Rough figures, taken from calculations and perturbed at random

| Crystal | Case | Method | Complex binding energy, Si_Hf(-2) + v_O(-2) → Si_Hf–v_O(-4) [eV] |
|---|---|---|---|
| ferroelectric orthorhombic HfO2 | silicon on the hafnium site next to an oxygen vacancy | approximate HSE06 | 1.29 |